Values estimated by a neural network

Calculations on the (114) surface of Rh4Ni3Al (I4/mmm) with ML-RPBE yield a RPBE-calculated adsorption energy E_ads for OH of -0.07 eV.
With ML-RPBE, we obtain for a (001) slab of KIrPtSnGa (Imm2, No. 44) a DFT (RPBE) adsorption energy for S* of -0.92 eV.
Calculations on a (001) slab of Ta₂NiRh (P4mm, No. 99) with an ML model of the study of adsorption in HSE06 (starting from r2SCAN's structures) yield a ΔE_H* (HSE06) of -0.69 eV.
Calculations on a (101̄0) slab of V₃Si (P6₃/mmc, No. 194) with ML-RPBE yield a RPBE-calculated adsorption energy E_ads for OH of -1.45 eV.
With an ML model of the study of adsorption in HSE06 (starting from r2SCAN's structures), we obtain for the (0001) surface of Zr6MnCo3Ge6 (P63/mcm) a ΔE_H* (HSE06) of -1.25 eV.
With an ML model of the study of adsorption in HSE06+D4 (starting from r2SCAN's structures), we obtain for a (210) slab of TiMnPtGa (F4̄3m, No. 216) a HSE06-D4 adsorption energy of CO of -2.02 eV.
With ML-r²SCAN, we obtain for a (001) slab of GdInRu₂ (P4/mmm, No. 123) an adsorption energy E_ads of O at the r2SCAN level of -1.26 eV.
Calculations on a (114) slab of Nb₂V₂N₅ (I4₁/a, No. 88) with ML-RPBE yield a RPBE-calculated adsorption energy E_ads for CO of -0.70 eV.
With an ML model of the study of adsorption in HSE06+D4 (starting from r2SCAN's structures), we obtain for a (110) slab of La₃RuPd₂ (P4/mmm, No. 123) a HSE06-D4 adsorption energy of OH of -1.85 eV.
With an ML model of the study of adsorption in HSE06 (starting from r2SCAN's structures), we obtain for a (213̄0) slab of CaPdSc (P6₃/mmc, No. 194) a ΔE_N* (HSE06) of -2.30 eV.
Calculations on a (021) slab of RhGe₂ (Cmcm, No. 63) with an ML model of the study of adsorption in HSE06+D4 (starting from r2SCAN+rVV10's structures) yield an adsorption energy of sulfur from HSE06 with the D4 dispersion correction of -0.76 eV.
Calculations on a (102) slab of In₃GaAs₄ (I4̄2m, No. 121) with ML-r²SCAN yield an adsorption energy E_ads of O at the r2SCAN level of 1.00 eV.
With ML-BEEF-vdW, on RPBE's structures, we obtain for the (111) surface of Sr4Al3In3Pt2 (P-3) a ΔE_ads of O* (DFT, BEEF-vdW) of -2.05 eV.
With an ML model of the study of adsorption in HSE06+D4 (starting from r2SCAN's structures), we obtain for a (100) slab of Mg₁₄CoGa (Amm2, No. 38) an adsorption energy of sulfur from HSE06 with the D4 dispersion correction of -2.34 eV.
Calculations on the (114) surface of Mg2Pd9Cu (P4/mmm) with ML-RPBE yield a DFT (RPBE) adsorption energy for N* of 0.47 eV.
Calculations on the (010) surface of Cs2Li3GaO4 (Ibam) with an ML model of the study of adsorption in HSE06 (starting from r2SCAN's structures) yield a ΔE_H* (HSE06) of 0.67 eV.
Calculations on a (110) slab of Ba₄Zn₃Si (Pmm2, No. 25) with ML-RPBE yield a DFT (RPBE) adsorption energy for N* of -0.67 eV.
Calculations on a (001) slab of Ta₃Ru₄Ga (P4/mmm, No. 123) with ML-RPBE yield a DFT (RPBE) adsorption energy for N* of -0.78 eV.
Calculations on a (100) slab of LiCu₄Sn₃ (I4/mmm, No. 139) with an ML model of the study of adsorption in HSE06+D4 (starting from r2SCAN+rVV10's structures) yield an adsorption energy of sulfur from HSE06 with the D4 dispersion correction of -1.34 eV.
With an ML model of the study of adsorption in HSE06+D4 (starting from r2SCAN's structures), we obtain for a (310) slab of CaNiGa₃ (Pm3̄m, No. 221) an adsorption energy of sulfur from HSE06 with the D4 dispersion correction of -2.26 eV.
With ML-RPBE, we obtain for the (100) surface of La5ZnSi2 (I4/mcm) a DFT (RPBE) adsorption energy for O* of -3.18 eV.
Calculations on a (131) slab of YGe₃ (Cmcm, No. 63) with an ML model of the study of adsorption in HSE06 (starting from r2SCAN's structures) yield a ΔE_H* (HSE06) of -0.06 eV.
With an ML model of the study of adsorption in HSE06 (starting from r2SCAN's structures), we obtain for a (112) slab of Lu₉V₆C₁₄ (C2/m, No. 12) a ΔE_H* (HSE06) of -1.35 eV.
With an ML model of the study of adsorption in HSE06 (starting from r2SCAN+rVV10's structures), we obtain for the (0001) surface of FeAg (P3m1) a ΔE_H* (HSE06) of 0.20 eV.